Properties predicted by machine learning for possibly hypothetical materials:

[ML-HSE06+SOC] In0.1875Ga0.8125As0.5625P0.4375/In0.0625Al0.9375As0.4375P0.5625 on InP(001) (remark: this method failed a lab check): hole barrier from the first layer into the second = 0.49 eV
[ML-r²SCAN with HSE06 band edges] CaSi/AlGaN2(10-10) interface (remark: this method failed a lab check): electron barrier = 1.55 eV